Properties predicted by machine learning for possibly hypothetical materials.

Within ML-DFT-HSE06, KCuVTeS₂ [R3m, rhombohedral] is found to have a predicted band gap of 0.06 eV. Within ML-DFT-HSE06, BaMnSi₃O₉ [P-6c2, hexagonal] is found to have a predicted band gap of 4.19 eV. Within ML-DFT-HSE06, Hf2Zr2Co2In5 [Pbam] is found to have a predicted band gap of 0.00 eV. Within ML-DFT-HSE06, Sr₂Zn₂P₃ [C2/m, monoclinic] is found to have a predicted band gap of 0.78 eV.